Output of a DFT surrogate (not calculations).

| formula | functional | remark | formation energy [eV/atom] |
|---|---|---|---|
| amorphous Mg76Pd24 oxide | ML-r2SCAN+rVV10 | a learned potential made the glass | -2.35 |
| a-(ZrO₂)₀.₄₆(TiO₂)₀.₂₃(HfO₂)₀.₁₈(SiO₂)₀.₁₃ | ML-r2SCAN+rVV10 | a learned potential made the glass | -3.50 |
| Mo₄₆Co₇W₇B₄₀ amorphous alloy (at.%) | ML-r²SCAN | a learned potential made the glass | -0.07 |
| Nb₈₄W₁₂Zr₄ amorphous alloy (at.%) | ML-r²SCAN | a learned potential made the glass | 0.19 |
| a-(SiO₂)₀.₇₁(B₂O₃)₀.₂₁₉(P₂O₅)₀.₀₇₁ | ML-r2SCAN+rVV10 | a learned potential made the glass | -2.74 |
| Co₃₅Fe₃₁Au₁₄B₂₀ amorphous alloy (at.%) | ML-r²SCAN | a learned potential made the glass | 0.05 |
| a-Si₄₅H₂₀N₁₉C₁₆ (2.342 g/cm3) | ML-r2SCAN+rVV10 | a learned potential made the glass | -0.24 |
| amorphous In38Sn31Zn17Al14 oxide | ML-r2SCAN+rVV10 | a learned potential made the glass | -1.94 |
| amorphous Al37Si37Zr26 oxide | ML-r2SCAN+rVV10 | a learned potential made the glass | -3.21 |
| a-(TiO₂)₀.₅₇₃(Al₂O₃)₀.₂₂(HfO₂)₀.₂₀₇ | ML-r2SCAN+rVV10 | a learned potential made the glass | -3.35 |
| a-(ZnO)₀.₄₆(SnO₂)₀.₃₅₆(Y₂O₃)₀.₁₄₉(GeO₂)₀.₀₃₄ | ML-r2SCAN+rVV10 | a learned potential made the glass | -2.25 |
| a-Ga₂₉In₁₄Te₅₇ (at.%) | ML-r2SCAN+rVV10 | a learned potential made the glass | -0.31 |
| amorphous Al53Hf39Si8 oxide | ML-r2SCAN+rVV10 | a learned potential made the glass | -3.40 |
| amorphous La47Hf36N17 oxynitride with 47% N | ML-r2SCAN+rVV10 | a learned potential made the glass | -2.61 |
| a-Sn₈Si₆₄Te₂₈ (at.%) | ML-r2SCAN+rVV10 | a learned potential made the glass | 0.10 |
| amorphous BiBOxNy (Bi:B = 66:34, O:N = 55:45) | ML-r2SCAN+rVV10 | a learned potential made the glass | -1.13 |